Learned estimates of DFT results (not simulated directly).

Ca3Ga4Ge2 [C2/m] / ML-DFT (r2SCAN) / elastic modulus 102 GPa
YRhPt4 [F-43m] / ML-DFT (r2SCAN) / universal anisotropy factor AU 0.117
Ga2TeSe2 [I41md], at a temperature of 300 K / ML-r2SCAN+rVV10 / median phonon scattering time for heat-carrying modes 58 ps
Sc3Pd2Ga4 [C2/m] / ML-DFT (r2SCAN) / C33 178 GPa